Surrogate-model predictions

| compound | theory | remark | ideal work of separation [J/m2] |
|---|---|---|---|
| P63/mmc Ta3AlC2(0001) on I41/amd Sn(110) | ML-r2SCAN+rVV10 | - | 3.1 |
| AuZn(111) [Pm3̄m] grown on HfIr₃(100) [Pm3̄m] | ML-r2SCAN+rVV10 | - | 3.9 |
| NaInSe₂(011̄2) [R3̄m] grown on Ag₂BaSnS₄(100) [I222] | ML-r2SCAN+rVV10 | - | 0.9 |
| LaRh₂(110) [Fd3̄m] grown on yttrium tantalate (001) [P2/c] | ML-r2SCAN+rVV10 | this method failed a lab check: work of separation | 1.5 |
| C2/m Nb2Se(001) on I41/a SrWO4(101) | ML-r2SCAN+rVV10 | this method failed a lab check: work of separation | 0.7 |
| Sc(0001) on Ta2C(0001) (anti-CdI2 structure) | ML-r2SCAN+rVV10 | this method has passed no lab check, and failed one on pairs that react | 4.1 |
| platinum silicide (011) [Pnma] grown on zinc selenide (110) [F4̄3m] | ML-r2SCAN+rVV10 | this method failed a lab check: work of separation | 0.9 |
| Cr₃C(001) [Pnma] grown on Rb₂P₃(111) [Fmmm] | ML-r2SCAN+rVV10 | this method failed a lab check: work of separation | 1.9 |
| TmNiSb(110) [F4̄3m] grown on MgPSe₃(0001) [R3̄] | ML-r2SCAN+rVV10 | - | 1 |
| molybdenum(111) [Im3̄m] grown on zirconium monotelluride (101̄0) [P6̄m2] | ML-r2SCAN+rVV10 | - | 2.1 |
| niobium(100) [Im3̄m] grown on molybdenum diselenide (0001) [P6₃/mmc] | ML-r2SCAN+rVV10 | this method failed a lab check: work of separation | 1.8 |
| thorium mononitride (100) [Fm3̄m] grown on niobium nitride (101̄1) [P6̄m2] | ML-r2SCAN+rVV10 | - | 2.3 |
| P-3m1 La2O2Se(0001) on P-3m1 Ac2O3(0001) | ML-r2SCAN+rVV10 | - | 2 |
| dihafnium sulfide (0001) [P6₃/mmc] grown on hafnium silicate (100) [I4₁/amd] | ML-r2SCAN+rVV10 | this method failed a lab check: work of separation | 2 |
| TmMg(100) [Pm3̄m] grown on potassium niobate (100) [Amm2] | ML-r2SCAN+rVV10 | this method failed a lab check: work of separation | 1.5 |
| strontium nitride bromide (0001) [R3̄m] grown on CaMg₂As₂(101̄1) [P3̄m1] | ML-r2SCAN+rVV10 | - | 0.3 |
| Nb₅B₆(010) [Cmmm] grown on dicobalt silicide (100) [Pnma] | ML-r2SCAN+rVV10 | - | 6 |
| Bi₄Se₃(0001) [R3̄m] grown on RbSmS₂(0001) [R3̄m] | ML-r2SCAN+rVV10 | this method failed a lab check: work of separation | 0.3 |
| titanium(0001) [P6₃/mmc] grown on SrMg₂As₂(0001) [P3̄m1] | ML-r2SCAN+rVV10 | this method failed a lab check: work of separation | 1.8 |
| Fm-3m Tl2PtCl6(100) on I222 Ag2BaSnS4(001) | ML-r2SCAN+rVV10 | - | 0.4 |
| lanthanum(100) [Fm3̄m] grown on gallium nitride (112̄0) [P6₃mc] | ML-r2SCAN+rVV10 | this method failed a lab check: work of separation | 2.9 |
| TbHg(111) [Pm3̄m] grown on Cu₃Al(100) [Pmmn] | ML-r2SCAN+rVV10 | - | 2.3 |
| Fm-3m Al(100) on Aem2 Bi2TeO5(100) | ML-r2SCAN+rVV10 | this method failed a lab check: work of separation | 0.8 |
| Pt₃Ge₂(001) [Pnma] grown on hafnium disulfide (0001) [P3̄m1] | ML-r2SCAN+rVV10 | this method failed a lab check: work of separation | 0.3 |